Machine-learning estimates, not calculations

When SrY₂O₄(001) (Pnma) on top of SrF₂(111) (Fm3̄m) is calculated with estimated r²SCAN+rVV10, the work of separation is 0.9 J/m^2. When PdTe(101̄0) (P6₃/mmc) on top of V(100) (Im3̄m) is calculated with estimated r²SCAN+rVV10, the work of separation is 3.3 J/m^2. When P-6m2 TaN(11-20) on C2/m ZnV2O6(10-1) is calculated with estimated r²SCAN+rVV10 (remark: this method failed a lab check: work of separation), the work of separation is 2.5 J/m^2. We ran estimated r²SCAN+rVV10 on NiGe(011) (Pnma) on top of Y₂C(101̄4) (R3̄m) and found that its work of separation is 2.3 J/m^2.